Machine-learning estimates, not calculations

monoclinic zirconium(IV) oxide (space group P21/c), silicon–phosphorus defect pair (Si_Zr–P_Zr) | ML-estimated HSE06 (remark: shallow levels aren't counted) | (-/+) CTL below the CBM 1.05 eV
α-quartz silicon(IV) oxide (space group P3221), strontium–magnesium defect pair (Sr_Si–Mg_Si) | surrogate HSE06 (remark: shallow levels aren't counted) | (2-/-) CTL below the CBM 3.95 eV